Estimates, from a fitted model

For each compound: ML-estimated band gap [electron-volts]; ML-estimated coefficient of linear thermal expansion [10⁻⁶ K⁻¹]
CdS0.92Se0.08: 2.30 4.0
Bi2Sr3TeO9: 2.56 11.5
CuGa0.1In0.9Te2: 1.02 9.2
CrYBa2Te5: 0.65 15.2
Rb0.04Cs1.96CCl6: 5.22 46.4
BiAl2SmO6: 3.75 8.6
Rb0.2K0.8BaTb5O9: 4.73 11.0
Cr2O4Ti: 1.44 7.4
Ag2SrGeSe4: 1.38 15.5
Mg5B3S9F: 3.58 12.0
CoBO3: 2.34 6.5
W2FeClO5: 1.72 7.3
Be0.97Cu0.03O (P63mc): 5.84 6.1
TbP0.4N0.6O4: 4.87 10.9
AgNbNa2Se4: 2.12 22.7
Ag2SrSiSe4: 1.60 15.2
Gd4TiS4O4 (C2/m): 1.05 11.3
Zn11Mg3Te13S: 2.36 7.7
Tc0.96I0.04O2: 0.50 7.3
K2In2Ge0.75Sn0.25Te6: 1.24 21.4
Sn2InKSe6: 1.82 16.1
CLi3NaO4: 6.38 23.7
FeSrO3H2: 2.62 14.0
TiTbO3: 1.14 10.4